Machine-learning estimates, not calculations

ML-predicted r2SCAN run on monoclinic hafnia (#14), interstitial Lu (Luᵢ) diffusion, 3+ charge state finished: migration barrier = 2.26 eV